Surrogate-model predictions

* beta-trisilicon tetranitride, nearest-neighbor Hf_Si–Sr_Si pair: surrogate HSE06 hybrid DFT pairing energy (energy released on pairing) for (Hf_Si-Sr_Si)′ from Hf_Si^× + Sr_Si′ 0.44 eV
* monoclinic hafnium(IV) oxide [P2_1/c], nearest-neighbor Ba_Hf–Sr_Hf pair: ML-estimated HSE06 hybrid DFT pairing energy (energy released on pairing) for (Ba_Hf-Sr_Hf)^× from Ba_Hf^× + Sr_Hf^× 1.71 eV
* bixbyite diindium trioxide [Ia-3], nearest-neighbor Cd_In–Zn_In pair: estimated HSE06 hybrid DFT pairing energy (energy released on pairing) for (Cd_In-Zn_In)′ from Cd_In′ + Zn_In^× 0.32 eV
* diamond cubic elemental silicon, nearest-neighbor Se_Si–Mn_i pair: surrogate HSE06 hybrid DFT pairing energy (energy released on pairing) for neutral defects 1.05 eV
* α-quartz silicon(IV) oxide, nearest-neighbor Ca_Si–Li_i pair: ML-predicted HSE06 hybrid DFT pairing energy (energy released on pairing) for EF at the VBM 0 eV
* zincite (zinc monoxide), nearest-neighbor P_Zn–Ni_i pair: surrogate HSE06 hybrid DFT pairing energy (energy released on pairing) for EF at the CBM 0.58 eV
* 4H-carborundum [P6_3mc], nearest-neighbor Al_C–Cu_i pair: ML-HSE06 hybrid DFT pairing energy (energy released on pairing) for neutral defects 2.5 eV
* hexagonal lanthanum sesquioxide [P-3m1], nearest-neighbor Y_La–Cr_i pair: estimated HSE06 hybrid DFT pairing energy (energy released on pairing) for (Y_La-Cr_i)^• from Y_La^× + Cr_i^• 0.27 eV
* theta-aluminum(III) oxide, nearest-neighbor Nb_Al–W_Al pair: ML-HSE06 hybrid DFT pairing energy (energy released on pairing) for (Nb_Al-W_Al)^•• from Nb_Al^• + W_Al^• -0.15 eV
* wurtzite gallium mononitride [P6_3mc], nearest-neighbor Fe_Ga–W_Ga pair: ML-HSE06 hybrid DFT pairing energy (energy released on pairing) for (Fe_Ga-W_Ga)^••• from Fe_Ga^× + W_Ga^••• -0.05 eV
* zinc-blende GaP [F-43m], La on Ga's site next to Si on Ga's site: estimated HSE06 hybrid DFT pairing energy (energy released on pairing) for (La_Ga-Si_Ga)^• from La_Ga^× + Si_Ga^• 0.16 eV
* red copper oxide [Pn-3m], nearest-neighbor Li_Cu–Si_O pair: estimated HSE06 hybrid DFT pairing energy (energy released on pairing) for (Li_Cu-Si_O)^× from Li_Cu^× + Si_O^× -0.25 eV